1. C<sub>2</sub>K<sub>2</sub> [Pnma]: ML-r²SCAN bulk modulus 22 GPa